Estimates, from a fitted model

For each compound: ML-estimated electrical resistivity [μΩ cm]; ML-estimated thermal conductivity [W/(cm K)]; ML-estimated volume per atom V₀ [Å³ per atom]; ML-estimated formation enthalpy [eV/atom]; ML-estimated compression modulus [GPa]
intermetallic AlFe<sub>2</sub>Ru is 51 0.220 12.76 -0.26 189
LaIn<sub>2</sub>B<sub>2</sub> (lanthanum indium boride) is 32.3 0.285 18.18 -0.38 93
GdTe<sub>2</sub> (gadolinium telluride) is 53 0.152 29.3 -1.35 60
Hf<sub>8</sub>Rh<sub>4</sub>AgO<sub>3</sub> (hafnium rhodium silver oxide) is 96 0.085 15.56 -1.50 200
NdNi2Te2C is 112 0.0462 19.18 -0.54 73
YPdZn2 is 40.7 0.199 18.16 -0.65 92
intermetallic TiSr is 64 0.102 33.8 0.10 25.1
ZnSi<sub>7</sub>Ir<sub>3</sub> is 107 0.123 14.50 -0.47 181